Estimates from a network trained on simulations for known or invented materials (not calculations).

According to ML-DFT (r2SCAN), CsHF2 (space group I4/mcm) has an electronic dielectric permittivity εel (r2SCAN meta-GGA) of 2.05.
According to ML-r²SCAN+rVV10, amorphous Si64S24Li12 oxide (remark: a learned potential made the glass) has a modulus of elasticity of 56 GPa.
According to ML-r²SCAN+rVV10, vacancy-ordered double perovskite PdCs2I6 (remark: without LO-TO splitting) has an ω_max(Γ) of 188 cm-1.
At the ML-DFT (r2SCAN) level, Au3K5Rb2O2 (space group I4/mmm) shows a shear elastic modulus of 9.4 GPa.
According to ML-r²SCAN+rVV10 with HSE06 band edges, monoclinic Ba2Bi2O5(10-1) covered by TiSi2(010) [Cmcm] (remark: this method failed a lab check) has a Schottky barrier height for electrons of 0.33 eV.
According to ML-r²SCAN+rVV10, PaLa2Cs2Se6 (space group C2/m) has a directionally averaged lattice thermal conductivity κl at room temperature for a monoisotopic composition (Peierls–Boltzmann equation, r2SCAN) of 1.34 W/(m K).
At the ML-DFT (r2SCAN) level, Nb2EuLaSr4O12 (space group C2/c) (remark: without LO-TO splitting) shows an ω_max(Γ) of 775 cm-1.
According to ML-DFT (r2SCAN), AlGa7Co3Cu6Au3 (space group P-3) has an ωp of 3.92 eV.
According to ML-r²SCAN+rVV10, LaAgB2Te2S2 (space group C2) has an estimated band-gap energy of 1.24 eV.
At the ML-DFT (r2SCAN) level, crystalline NbPd on amorphous HfO2 with 7 O/nm² between them (remark: a learned potential made the glass; this method failed a lab check) shows an effective work function of 4.39 eV.
At the ML model of a dielectric-dependent hybrid+SOC level, the interface of KNbO3 with BaSn0.25Ti0.75O3 grown on YLuO3(001) (remark: this method failed a lab check) shows a hole barrier from KNbO3 into BaSn0.25Ti0.75O3 of 0.19 eV.
According to ML-r²SCAN with HSE06 band edges, Cl_O in VBiO4 (space group I4_1/a) (remark: further charges may be stable) has a (+/0) donor level above the valence band of 2.13 eV.
According to ML-r²SCAN+rVV10, a-Ta7Se3 (remark: a learned potential made the glass) has a formation energy per atom of -0.30 eV/atom.
According to ML-DFT (r2SCAN), amorphous Si72La28 oxynitride with 38% N (remark: a learned potential made the glass) has a formation energy per atom of -2.40 eV/atom.
At the ML model of the study of a defect (r²SCAN, against HSE06's band edges) level, C_Te in CdAg2SiSe2Te2 (space group C2) (remark: further charges may be stable) shows a formation energy of the defect with the Fermi level at mid-gap, under growth conditions that favour it of 3.86 eV.
According to ML-hybrid DFT (HSE06), C11H10N2O (space group Cc) has an estimated band-gap energy of 3.74 eV.
According to ML-r²SCAN+rVV10, the (10-1) IrSc3C4 surface (space group C2/m) has a work function Φ of 3.58 eV.
At the ML-DFT (r2SCAN) level, BaGa4GeO9 (space group Pmc21) shows an estimated band-gap energy of 3.58 eV.
At the ML-DFT (r2SCAN) level, the Pd_Sr + Sr_Pd antisite pair in Pd5Sr (space group P6/mmm) (charge: 0) shows an E_f (close antisite pair) of 3.43 eV.
According to an ML model of the study of adsorption in HSE06+D4 (starting from r²SCAN's structures), the (111) Ni2WTi surface (space group P4/mmm) has an adsorption energy of sulfur from HSE06 with the D4 dispersion correction of -3.21 eV.
At the ML-r²SCAN+rVV10 with HSE06 band edges level, rhombohedral Ga2O3(01-12) covered by hexagonal close-packed Os(10-11) (remark: this method failed a lab check) shows a Schottky barrier height for electrons of 1.35 eV.
At the ML-DFT (r2SCAN) level, Cd4BeTe5 (space group I-4m2) shows a directionally averaged lattice thermal conductivity κl at room temperature for a monoisotopic composition (Peierls–Boltzmann equation, r2SCAN) of 4.0 W/(m K).
According to ML-r²SCAN with hybrid band edges, a 4H-SiC channel with an a-Ga0.7Be0.3O1.16N0.13 dielectric (remark: a learned potential made the glass; this method failed a lab check) has a CBO (Ga0.7Be0.3O1.16N0.13 relative to 4H-SiC) of -0.59 eV.
At the ML model of the bands' velocities (r²SCAN, with PBEsol's spin-orbit correction) level, TaV2C (space group Cmcm) shows a ħω_p (r²SCAN) of 3.88 eV.
According to ML-r²SCAN+rVV10 with HSE06 band edges, t-HfO2(100) with a cubic Ge(100) overlayer has a hole barrier from Ge into HfO2 of 4.30 eV.
According to ML-r²SCAN+rVV10 with HSE06 band edges, the interface between Cd(0001) and GeO2(100) (rutile structure) has a Schottky barrier height for electrons of -0.32 eV.
According to ML-hybrid DFT (HSE06), TlBrCeCl6 (space group C2) has an estimated band-gap energy of 2.24 eV.
According to ML-r²SCAN with HSE06's shift, amorphous Sb13Ge37P22Te28 (remark: a learned potential made the glass; this method failed a lab check) has an estimated optical band gap Eg from the Tauc plot of 0.30 eV.
At the ML-r²SCAN with HSE06's shift level, amorphous silicon-tellurium-selenium (15 at.% Si, 60 at.% Te and 25 at.% Se) (remark: a learned potential made the glass; this method failed a lab check) shows an estimated optical band gap Eg from the Tauc plot of 0.79 eV.
According to ML-hybrid DFT (HSE06), C_N in AlZn2O2N (space group Cmc2_1) (remark: further charges may be stable) has a (+/0) donor level above the valence band of 0.92 eV.
At the ML-DFT (r2SCAN) level, Ta3Sb on diamond(111) shows an interfacial energy of 3.25 J/m².
According to ML-DFT (r2SCAN), the (001) VSrTe2 surface (space group P2_1/c) has a surface formation energy of 0.41 J/m².